Machine-learning estimates, not calculations

Formula, Space group, System, Theory, Remark, Result
diamond cubic Si, Fd-3m, substitutional Sb on the Si site next to an extra Co atom between lattice sites, ML-HSE06, -, binding energy (positive if they attract) (Sb_Si(+1) + Co_i(0) + e⁻ → Sb_Si–Co_i(0)) 0.06 eV
monoclinic ZrO2, -, In_Zr-Li_i complex, ML-HSE06, shallow levels aren't counted, transition level above valence band (0/-2) 5.18 eV
Si2N2O, Cmc21, "Ga in interstitial configuration, q = +3, orthorhombic", estimated HSE06, -, migration barrier 0.78 eV
zinc-blende ZnS, -, vacancy-mediated F_S (V_S partner) in the +3 charge state, ML-predicted r2SCAN, -, migration energy 1.6 eV
monoclinic Ga2O3, -, Zn occupying one Ga site adjacent to La on the Ga sublattice, estimated HSE06, -, equilibrium binding energy at mid-gap 0.11 eV
monoclinic HfO2, P21/c, complex of a vacant oxygen site and interstitial nitrogen, ML-HSE06, shallow levels aren't counted, +4/+3 charge-state transition energy above the VBM 1.29 eV
bixbyite In2O3, Ia-3, Ti_In substitutional defect directly beside Mo occupying one In site, ML-predicted HSE06, -, association energy for Mo_In(+1) + Ti_In(+1) → Mo_In–Ti_In(+2) -0.29 eV
MgO, Fm-3m, "migration of interstitial Cu, rock-salt, charge 0", ML-estimated HSE06, -, migration barrier 0.34 eV
wurtzite GaN, -, substitutional C on the Ga site adjacent to a single Mn interstitial, surrogate HSE06, -, pair binding energy (C_Ga(+1) + Mn_i(0) → C_Ga–Mn_i(+1)) 1.76 eV
HfSiO4, I41/amd, "Ge migration by the interstitial mechanism, zircon-type, charge -2", ML-estimated HSE06, -, energy barrier for diffusion (excluding formation) 0.8 eV
GaAs, -, "interstitial Ge atoms in charge state +4, zinc-blende", ML-r2SCAN, -, migration energy 1.62 eV
CuAu-I ordered InGaAs2, P-4m2, "substitutional Ta on the Ga sublattice beside substitutional P on the In sublattice, an ordered alloy", ML-HSE06, shallow levels aren't counted, thermodynamic +1/0 level above the valence band 0.61 eV
wurtzite AlN, P63mc, Ba on the Al sublattice immediately neighbouring one Ni atom in place of a host Al atom, ML-estimated HSE06, -, binding energy (positive if they attract) (Fermi level at the conduction band's bottom) -0.51 eV
3C-SiC, F-43m, "nearest-neighbor pair of an extra, interstitial cobalt atom and germanium on the silicon site", ML-estimated HSE06, shallow levels aren't counted, transition level for +2/+1 relative to the VBM 0.62 eV
ZrSiO4, I41/amd, N_O substitution next to W substituting for Si, surrogate HSE06, -, stabilization energy of the pair in N_O(+5) + W_Si(+2) → N_O–W_Si(+7) -2.66 eV
hexagonal La2O3, P-3m1, one Be atom in place of a host La atom as a nearest neighbour of one H atom in an interstitial position, surrogate HSE06, shallow levels aren't counted, 0/-2 level relative to the VBM 3.67 eV
Al2O3, -, "Sb interstitial [+1], corundum", ML-estimated r2SCAN, -, hopping barrier for long-range diffusion 2.01 eV
"crystalline InGaZnO4, with Ga and Zn ordered in rows", -, nearest-neighbour pair of substitutional Be on the Ga site and the In monovacancy, estimated HSE06, shallow levels aren't counted, -1/-3 charge-state transition energy above the VBM 1.64 eV
zinc-blende CdTe, -, Al on Cd's site next to Sc on Cd's site, ML-predicted HSE06, -, binding energy when E_F lies at the conduction band's bottom -0.23 eV
Mo, Im-3m, "S on the Mo site paired with a Mo vacancy, bcc", ML-r2SCAN, -, rate-limiting migration barrier 1.42 eV
bixbyite Y2O3, -, complex of a Cl atom occupying an O site and a Hf_Y substitution, ML-HSE06, shallow levels aren't counted, charge transition level (+2/+1) below the conduction band minimum 1.12 eV
SiO2, P3221, "P migration by the interstitial mechanism, α-quartz, charge 0", ML-r2SCAN, -, rate-limiting migration barrier 1.07 eV
diamond, -, Co interstitial in the first coordination shell of a single Co interstitial, ML-estimated HSE06, shallow levels aren't counted, transition level above valence band (+2/+1) 2.26 eV
zincite (ZnO), -, Sc on the Zn sublattice as a nearest neighbour of the Sb-on-Zn substitution, ML-HSE06, shallow levels aren't counted, +3/+2 charge-state transition energy above the VBM 1.19 eV
zinc-blende GaP, F-43m, nearest-neighbor pair of Zr in place of one Ga atom and a W atom occupying a Ga site, estimated HSE06, -, binding energy for W_Ga(0) + Zr_Ga(0) → W_Ga–Zr_Ga(0) 0.64 eV
anatase TiO2, -, complex of Hf on the Ti site and a Ni_i interstitial, estimated HSE06, -, binding energy for E_F pinned at mid-gap -0.07 eV
wurtzite BeO, P63mc, tellurium in place of one oxygen atom next to a chromium atom at an interstitial site, estimated HSE06, shallow levels aren't counted, ε(+5/+4) − E_V 0.22 eV
"Hf0.5Zr0.5O2 in hafnia's polar orthorhombic form, with Hf and Zr in alternate (001) planes", -, "As_int, q = +3", estimated r2SCAN, -, migration barrier 1.93 eV
tetragonal SnO, -, single Na atom replacing Sn in the first coordination shell of an extra F atom between lattice sites, ML-predicted HSE06, shallow levels aren't counted, thermodynamic charge transition level (0/-1) from the valence band 0.39 eV
germanium, -, interstitial K atom with charge +1, ML-predicted r2SCAN, -, hopping barrier for long-range diffusion 1.26 eV
bulk 2H-WS2, -, Cl on S's site next to In on W's site, ML-predicted HSE06, -, binding energy evaluated at the conduction band's bottom 1.06 eV
β-Si3N4, -, substitutional Zr on the Si sublattice beside P substituting for Si, surrogate HSE06, shallow levels aren't counted, transition level above valence band (+1/-1) 3.65 eV